# ML-estimated bulk modulus B of CaTe2.9Se0.1O7: 41 GPa
Among its properties, Hg9Si2Se13 has an ML-estimated bulk modulus B of 41.2 GPa.
Key facts about CuPZn
• ML-estimated bulk modulus B: 197 GPa
ML-estimated bulk modulus (V0.97Sb1.98As0.02): 91 GPa
The ML-estimated bulk modulus of AlOF at room temperature is 192 GPa.
Among its properties, Mg0.3Mn0.7Cr2O4 has an ML-estimated bulk modulus of 200 gigapascals.
The ML-estimated bulk modulus of Sr3O is 32.4 GPa.
Importantly, the ML-estimated compression modulus of CoBr is 51 gigapascals.
GaCSi (Cmcm) is associated with an ML-estimated bulk modulus B of 138 GPa.
Nd0.75Ho0.25Cd (Pm-3m) features an ML-estimated incompressibility of 58 GPa.